All values below are estimates from a machine-learned model of what the named method would give, not calculations or measurements. Some random noise has been added.

For Al at a site normally held by Ge with substitutional Br on the Si site as its nearest neighbour in SiGe, surrogate HSE06 gives the neutral-state binding energy as 1.75 eV.
Surrogate HSE06 | the complex formed when the Mo interstitial joins the dopant-decorated vacancy AlV in Si | trap binding energy (last interstitial only, all species neutral, positive if trapped) | 2.4 eV
Note that the surrogate HSE06 neutral-pair binding energy (positive when the pair is more stable than its separate neutral parts) for As at a site normally held by Si in the first coordination shell of Cu on the Si sublattice in SiGe (F-43m) is 1.1 eV.
For a complex of an interstitial Ti atom and Se on the Ge sublattice at nearest-neighbour separation in Ge, the surrogate HSE06 binding energy (drop in energy from two distant neutral defects to one neutral pair) is 1.55 eV.
Turning to a single B interstitial bound to a monovacancy with one S substituted in its first shell in Si, the surrogate HSE06 sequential binding energy (energy with which the preformed neutral cluster holds one further neutral interstitial) amounts to 5.8 eV.
The predicted pairwise binding energy for a pair of adjacent defects in SiGe comprising the Pd_i defect and one N atom in place of a host Si atom (remark: all defects neutral), using surrogate HSE06, is 0.8 eV.
For the nearest-neighbour pair of F occupying one Ge site and the B_i defect in SiGe (F-43m), we find the surrogate HSE06 neutral binding energy (referenced to the two isolated neutral defects, positive if pairing is favoured) to be 4.16 eV.
With surrogate HSE06, the binding energy for a single Na atom replacing Si directly beside an interstitial Co atom in SiGe (F-43m) (remark: all defects neutral) is about 2.1 eV.
With surrogate HSE06, the interstitial binding energy (relative to the existing neutral cluster and a distant neutral interstitial, positive if bound) for an interstitial Ti atom added to the vacancy-dopant cluster Ga3V in Ge is 2.6 eV.
For a complex of substitutional Sc on the Si site and Cl at a site normally held by Si at nearest-neighbour separation in silicon, we find the surrogate HSE06 pair binding strength (energy by which the neutral pair lies below its separate neutral constituents) to be 3.6 eV.
The binding energy of the added interstitial for an extra Cl atom between lattice sites added to a vacancy whose nearest neighbours include three Ge in Si (Fd-3m) (remark: all defects neutral), according to surrogate HSE06, is 3.60 eV.
For SiGe containing Be substituting for Ge and the S_i defect as nearest neighbours (remark: all defects neutral), the pairwise binding energy at the surrogate HSE06 level of theory is 1.5 eV.
For a pair of adjacent defects in germanium comprising a single Zr atom replacing Ge and a single S interstitial (remark: all defects neutral), we find the surrogate HSE06 defect-defect binding energy to be about 2.4 eV.
Result for Cr at a site normally held by Si in the first coordination shell of Re at a site normally held by Si in SiGe (F-43m), surrogate HSE06 level, defect-pair binding energy (all species neutral, positive for attraction): 0.2 eV.
[surrogate HSE06] The binding energy of the added interstitial for the Fe interstitial held at a vacancy decorated with one S on adjacent substitutional sites in Ge (Fd-3m) (remark: all defects neutral) is 3.3 eV.
System: an interstitial Ni atom and substitutional La side by side in Ge (remark: all defects neutral); functional: surrogate HSE06; defect-pair binding energy: 2.0 eV.
The neutral complex binding energy for a substitutional Cr atom adjacent to a vacancy in Ge, according to surrogate HSE06, is about 1.84 eV.
With exchange and correlation described by surrogate HSE06, the complex binding energy (sum of the two neutral formation energies minus that of the neutral pair) for a defect pair in SiGe, ordered as zinc blende (the real alloy is random) with Au substituting for Ge next to F at a site normally held by Ge is 1.5 eV.
